Estimates for ideal, clean interfaces

Task: estimate the ML-estimated r2SCAN+rVV10 result for cubic Cs2PtCl6(110) grown on tetragonal KAlF4(001).
Answer: ideal work of separation 0.07 J/m2

Task: estimate the ML-estimated r2SCAN+rVV10 result for orthorhombic PbZrO3(001) grown on orthorhombic CaNb2O4(100).
Answer: ideal work of separation 1.37 J/m2

Task: estimate the ML-estimated r2SCAN+rVV10 result for tetragonal MnAl(001) grown on orthorhombic BaGeO3(001) (remark: this method failed a lab check: work of separation).
Answer: ideal work of separation 0.9 J/m2

Q: What does ML-estimated r2SCAN+rVV10 give for tetragonal MoO2(001) grown on rhombohedral BaSnF6(01-12) (remark: this method failed a lab check: work of separation)?
A: The ideal work of separation is 0.85 J/m2.

Task: estimate the ML-estimated r2SCAN+rVV10 result for V(110) on LaAlO3(10−10) (rhombohedral perovskite type) (remark: this method failed a lab check: a work of adhesion's change between two substrates).
Answer: ideal work of separation 2.01 J/m2

Task: estimate the ML-estimated r2SCAN+rVV10 result for Ru(0001) on Co-ended CoSi(111) (FeSi structure) (remark: this method has passed no lab check, and failed one on pairs that react).
Answer: ideal work of separation 4.25 J/m2

Q: What does ML-estimated r2SCAN+rVV10 give for hexagonal Sr(0001) grown on cubic MgAg(110)?
A: The ideal work of separation is 1.37 J/m2.

Q: What does ML-estimated r2SCAN+rVV10 give for hexagonal Zr(10-11) grown on trigonal CaMg2N2(0001) (remark: this method failed a lab check: work of separation)?
A: The ideal work of separation is 1.86 J/m2.